# ML estimates for known or invented materials

According to ML-r2SCAN, the Ta_W + W_Ta antisite pair in WNb₆Ta (No. 123) (charge: 0) has an energy to exchange two nearby atoms of -0.24 eV.
According to ML-r²SCAN+rVV10, a-Al₀.₇₇Pb₀.₁₁Hf₀.₀₇Si₀.₀₅O₁.₅₁ (remark: a learned potential made the glass) has a formation energy of -3.10 eV/atom.
At the ML-r²SCAN+rVV10 with HSE06 band edges level, a SnO₂(100) [P4₂/mnm]/Ag₃PS₄(100) [Pmn2₁] heterostructure shows a valence offset (film less substrate) of -2.40 eV.
According to ML-r²SCAN+rVV10, KNbCu6Te11W4 (P4/mmm) has a formation energy of -0.18 eV/atom.
According to ML-HSE06, HfCsRbS₃ (No. 15) has a predicted band gap of 3.22 eV.
According to ML-G0W0 with spin-orbit coupling, C₅H₇Cl₃O (No. 14) has a predicted band gap of 7.31 eV.
According to ML-r²SCAN+rVV10, YSb (yttrium antimonide) (No. 225) has a mean linear thermal expansion at 300 K of 9.7 ppm/K.
According to ML-r2SCAN, Fe₄Mn₈Zr₃Ca₃Si₁₂ (No. 123) has a bulk modulus of 99 GPa.